formula; space group; method; estimated bandgap [eV]
Mg6Mn2Fe2AsI24; P-1, No. 2; ML-r2SCAN+rVV10; 0.5
YZr4C4; I4/m, No. 87; ML-r²SCAN; 0.0
CaMg10Ag2; Fmmm; ML-r²SCAN; 0.0
Sn4As3; I-43d; ML-r²SCAN; 0.0